# A fitted model's guesses for real and hypothetical materials

With ML-r²SCAN, we obtain for the a-SiO₂/a-HfO₂ interface with Ce–Zr oxide interlayer (cation ratio 75:25) (remark: a learned potential made the glass; this method failed a lab check; the HfO2 is largely crystalline) a Vth change of -0.44 V. With ML-r²SCAN, we obtain for the a-SiO₂/tantalum oxide/a-HfO₂ heterostructure with an interlayer cation sheet density of 3.6×10¹⁴ cm⁻² (remark: a learned potential made the glass; this method failed a lab check; the HfO2 is largely crystalline) a Vth change of -0.22 V. Calculations on the a-SiO₂/a-HfO₂ interface with Ag–Te oxide interlayer (cation ratio 50:50) with ML-r²SCAN (remark: a learned potential made the glass; this method failed a lab check; the HfO2 is largely crystalline) yield a Vth change of -0.91 V. With ML-r²SCAN, we obtain for the a-SiO₂/a-HfO₂ interface with Nb–Gd oxide interlayer (cation ratio 75:25) (remark: a learned potential made the glass; this method failed a lab check; the HfO2 is largely crystalline) a Vth change of -0.19 V. With ML-r²SCAN, we obtain for amorphous SiO2/HfO2 with an oxide layer of 75% Nb and 25% Eu (remark: a learned potential made the glass; this method failed a lab check; the HfO2 is largely crystalline) a Vth change of -0.21 V. With ML-r²SCAN, we obtain for the a-SiO₂/a-HfO₂ interface with Ta–Sn oxide interlayer (cation ratio 75:25) (remark: a learned potential made the glass; this method failed a lab check; the HfO2 is largely crystalline) a Vth change of -0.22 V. Calculations on the a-SiO₂/a-HfO₂ interface with Ga–Tb oxide interlayer (cation ratio 75:25) with ML-r²SCAN (remark: a learned potential made the glass; this method failed a lab check; the HfO2 is largely crystalline) yield a Vth change of -0.05 V. With ML-r²SCAN, we obtain for the a-SiO₂/a-HfO₂ interface with Sr–Ho oxide interlayer (cation ratio 50:50) (remark: a learned potential made the glass; this method failed a lab check; the HfO2 is largely crystalline) a Vth change of -0.80 V. With ML-r²SCAN, we obtain for the a-SiO₂/a-HfO₂ interface with Be–Ta oxide interlayer (cation ratio 50:50) (remark: a learned potential made the glass; this method failed a lab check; the HfO2 is largely crystalline) a Vth change of 0.02 V. With ML-r²SCAN, we obtain for an amorphous SiO₂/HfO₂ stack with a layer of phosphorus oxide (remark: a learned potential made the glass; this method failed a lab check; the HfO2 is largely crystalline) a Vth change of -0.48 V. With ML-r²SCAN, we obtain for amorphous SiO2/HfO2 with an oxide layer of 75% Mo and 25% Zr (remark: a learned potential made the glass; this method failed a lab check; the HfO2 is largely crystalline) a Vth change of -0.21 V. With ML-r²SCAN, we obtain for the a-SiO₂/a-HfO₂ interface with Lu–Ga oxide interlayer (cation ratio 50:50) (remark: a learned potential made the glass; this method failed a lab check; the HfO2 is largely crystalline) a Vth change of -0.08 V. With ML-r²SCAN, we obtain for the a-SiO₂/a-HfO₂ interface with Eu–Ca oxide interlayer (cation ratio 50:50) (remark: a learned potential made the glass; this method failed a lab check; the HfO2 is largely crystalline) a Vth change of -0.68 V. With ML-r²SCAN, we obtain for the a-SiO₂/a-HfO₂ interface with Ho–Y oxide interlayer (cation ratio 75:25) (remark: a learned potential made the glass; this method failed a lab check; the HfO2 is largely crystalline) a Vth change of -0.35 V. With ML-r²SCAN, we obtain for the a-SiO₂/a-HfO₂ interface with Cs–Zr oxide interlayer (cation ratio 75:25) (remark: a learned potential made the glass; this method failed a lab check; the HfO2 is largely crystalline) a Vth change of -1.70 V. With ML-r²SCAN, we obtain for a-SiO₂/a-HfO₂ (oxide layer: 50% Al + 50% Ho, 10.9×10¹⁴ cations/cm²) (remark: a learned potential made the glass; this method failed a lab check; the HfO2 is largely crystalline) a Vth change of -0.15 V. Calculations on the a-SiO₂/a-HfO₂ interface with Ca–Sn oxide interlayer (cation ratio 75:25) with ML-r²SCAN (remark: a learned potential made the glass; this method failed a lab check; the HfO2 is largely crystalline) yield a Vth change of -0.69 V. With ML-r²SCAN, we obtain for the a-SiO₂/a-HfO₂ interface with Ra–Be oxide interlayer (cation ratio 75:25) (remark: a learned potential made the glass; this method failed a lab check; the HfO2 is largely crystalline) a Vth change of -0.97 V. Calculations on amorphous SiO2/HfO2 with an oxide layer of 75% Na and 25% In with ML-r²SCAN (remark: a learned potential made the glass; this method failed a lab check; the HfO2 is largely crystalline) yield a Vth change of -1.33 V. With ML-r²SCAN, we obtain for the a-SiO₂/a-HfO₂ interface with Ge–Ra oxide interlayer (cation ratio 50:50) (remark: a learned potential made the glass; this method failed a lab check; the HfO2 is largely crystalline) a Vth change of -0.78 V. Calculations on the a-SiO₂/a-HfO₂ interface with Na–Tc oxide interlayer (cation ratio 75:25) with ML-r²SCAN (remark: a learned potential made the glass; this method failed a lab check; the HfO2 is largely crystalline) yield a Vth change of -1.32 V. With ML-r²SCAN, we obtain for amorphous SiO2/HfO2 with an oxide layer of 75% Be and 25% Ta (remark: a learned potential made the glass; this method failed a lab check; the HfO2 is largely crystalline) a Vth change of 0.10 V. Calculations on the a-SiO₂/a-HfO₂ interface with U–V oxide interlayer (cation ratio 75:25) with ML-r²SCAN (remark: a learned potential made the glass; this method failed a lab check; the HfO2 is largely crystalline) yield a Vth change of -0.25 V.